# Learned estimates of DFT results for real and hypothetical materials (not calculations)

MgRhIn₅ (P4/mmm) was studied in ML-r²SCAN, where its L* (CIELAB colour) equals 88.3.

Within ML-r²SCAN, La₂Ni₄AgAs₃ (P4̄m2) is found to have a L* (CIELAB colour) of 73.7.

cerium ditelluride (P4/nmm) was studied in ML-r2SCAN+rVV10, where its L* (CIELAB colour) equals 62.3.

PdInSi (F4̄3m) was studied in ML-r²SCAN, where its L* (CIELAB colour) equals 75.3.

Y₃Mg₂Mn₄Fe₃Au₃ (R32) was studied in ML-r²SCAN, where its L* (CIELAB colour) equals 78.3.

AgIn₄Bi (C2/m) was studied in ML-r²SCAN, where its L* (CIELAB colour) equals 91.2.

Within ML-r²SCAN, Li₂La₂Al₁₈Pt₁₃ (P1̄) is found to have a L* (CIELAB colour) of 76.7.

Within ML-r²SCAN, V₄Ga₇Fe₆Co₆CuRh₂ (P4̄m2) is found to have a L* (CIELAB colour) of 80.6.

ZrTi₉In₄N₈ (P6₃/mmc) was studied in ML-r²SCAN, where its L* (CIELAB colour) equals 79.7.

Sc₂Ir₃Ge₅ (Ibam) was studied in ML-r²SCAN, where its L* (CIELAB colour) equals 72.4.

Within ML-r²SCAN, LaTiPt₂ (P4/mmm) is found to have a L* (CIELAB colour) of 77.9.

MnCr₄Pt₃C₂₄ (Cmmm) was studied in ML-r²SCAN, where its L* (CIELAB colour) equals 64.9.

Sc₃PdAl₂ (P4/mmm) was studied in ML-r²SCAN, where its L* (CIELAB colour) equals 79.8.

PtAu2GaPd (P4/nmm) was studied in ML-r²SCAN, where its L* (CIELAB colour) equals 80.9.

Within ML-r²SCAN, Y9Mg4Ru (P63/mmc) is found to have a L* (CIELAB colour) of 79.1.

Within ML-r²SCAN, TmRhPt₂ (Cmcm) is found to have a L* (CIELAB colour) of 78.2.